Surrogate-model predictions

A single B atom replacing Y immediately neighbouring the Cl_i defect in bixbyite Y2O3 was studied in surrogate HSE06, where its fixed-charge binding energy (q = +1) equals 1.25 eV.

Within ML-HSE06, interstitial N next to interstitial Ni in β-Ga2O3 in C2/m is found to have an association energy for N_i(+1) + Ni_i(+2) → N_i–Ni_i(+3) of -0.5 eV.

Mn on Al's site next to Ta on Al's site in wurtzite AlN in P63mc was studied in ML-HSE06, where its stabilization energy of the pair in Mn_Al(-1) + Ta_Al(0) → Mn_Al–Ta_Al(-1) equals 0.47 eV.

Substitutional Al on the Hf sublattice paired with the Zr vacancy in HfZrO4 in Pc (an ordered alloy) was studied in ML-predicted HSE06, where its binding energy for E_F pinned at the conduction band's bottom equals -0.04 eV.

Within ML-predicted HSE06, the C_i defect and substitutional N on the Ge site on neighbouring sites in Ge-I is found to have a binding energy (positive if they attract) (N_Ge(-1) + C_i(0) → N_Ge–C_i(-1)) of 2.57 eV.

Within ML-HSE06, Y on Si's site next to interstitial N in β-Si3N4 is found to have a binding energy of the neutral pair of 2.2 eV.

Within ML-predicted HSE06, La on the Mo sublattice next to a single Mg atom replacing Mo in bulk 2H-MoS2 is found to have a complex binding energy with E_F at the conduction band's bottom of -0.56 eV.

A Fe_i interstitial next to an extra, interstitial K atom in rutile TiO2 was studied in surrogate HSE06, where its energy released by the reaction Fe_i(+1) + K_i(+1) → Fe_i–K_i(+2) equals 0.01 eV.

Within surrogate HSE06, a gallium atom occupying a selenium site next to tantalum replacing a tungsten atom in 2H-WSe2 in P63/mmc is found to have an energy lowering upon pairing, Ga_Se(-1) + Ta_W(-1) → Ga_Se–Ta_W(-2) of -0.7 eV.

The nearest-neighbour pair of the H interstitial and the Be-on-Ga substitution in wurtzite GaN was studied in ML-estimated HSE06, where its binding energy (positive if they attract) (Fermi level at mid-gap) equals 1.64 eV.

Within surrogate HSE06, the first-neighbour pair formed by Sr substituting for Ge and the H interstitial in rutile GeO2 is found to have a binding energy at E_F = the conduction band's bottom of 1.34 eV.

Within ML-estimated HSE06, a nearest-neighbor pair of germanium replacing a silicon atom and an As_Si substitution in diamond cubic Si in Fd-3m is found to have a neutral-state association energy of -0.01 eV.

The As_Si-Cl_N complex in sinoite (Si2N2O) was studied in ML-estimated HSE06, where its binding energy of the +3 complex equals -1.47 eV.

Within ML-estimated HSE06, F substituting for O directly beside the As_Zr substitutional defect in monoclinic ZrO2 is found to have a binding energy with the Fermi level at the conduction band's bottom of 0.84 eV.

Within ML-HSE06, a nearest-neighbor pair of a H interstitial and substitutional Sc on the In sublattice in bixbyite In2O3 is found to have a binding energy when E_F lies at the host's own trapped hole's level of -0.05 eV.

Within ML-HSE06, Mn at an interstitial site as a nearest neighbour of the Sb-on-Si substitution in SiGe, ordered as zinc blende (the real alloy is random) is found to have a neutral-state association energy of 0.26 eV.